Estimated by a model fitted to DFT

P2/c MgWO4(010) on P43212 Y2Ge2O7(001); estimated r²SCAN+rVV10; interfacial work of separation: 1.36 J m⁻²